# Predictions of a model fitted to DFT (not calculations)

crystal & symmetry & case & method & remark & result \\
\hline
Mg6Cr5Ag(001) & Immm, orthorhombic & - & ML-r2SCAN & - & electron work function 3.61 eV \\
ZnCo2Se4 & Fd-3m, cubic & Se-site N & ML-r2SCAN with HSE06 band edges & further charges may be stable & (0/−) level relative to the valence band maximum 0.49 eV \\